ML estimates for materials that may not exist (not first-principles results).

Q: What does ML-DFT-r2SCAN give for crystalline Nb₃Ti on an a-HfSiO₄ substrate, interfacial oxygen 4.5 nm⁻² (remark: a learned potential made the glass)?
A: The W_sep (unrelaxed) is 1.78 J m-2.

Q: What does ML-HSE06 + SOC give for the Ge₀.₆₅₆₂₅Si₀.₃₄₃₇₅/Si₀.₈₁₂₅Ge₀.₁₅₆₂₅Sn₀.₀₃₁₂₅ interface, (110) orientation, at the in-plane lattice constant of Si (remark: this method failed a lab check)?
A: The valence band offset of Si₀.₃₄₃₇₅Ge₀.₆₅₆₂₅ with respect to Si₀.₈₁₂₅Ge₀.₁₅₆₂₅Sn₀.₀₃₁₂₅ is 0.41 eV.

Task: estimate the ML-DFT-r2SCAN result for a neutral Se vacancy in PtIn2Se5 (I41) (Se-rich).
Answer: defect formation enthalpy ΔH_f 1.53 eV

Q: What does ML-r²SCAN+rVV10 give for NaHg₂AlTe₄ (I4̄)?
A: The effective mass of electrons is 0.104 mₑ.

Task: estimate the ML model of a learned potential result for a-AlSiTaON (20.9 at.% Al, 15.8 at.% Si, 2.8 at.% Ta, 42.4 at.% O and 18.2 at.% N).
Answer: ρ 3.31 g cm⁻³

Task: estimate the ML-DFT-r2SCAN result for the (131) surface of Sr6FeIr2O12 (C2/m).
Answer: E_surf 1.15 J m-2

Task: estimate the ML-DFT-r2SCAN result for AlSb7Se3O19 (P-6c2).
Answer: effective mass of electrons 1.55 mₑ

Task: estimate the ML-r²SCAN with HSE06 band edges result for ErGa₃ deposited on AlGaAs₂(001) (remark: this method failed a lab check; 4f levels left out).
Answer: n-type SBH 0.67 eV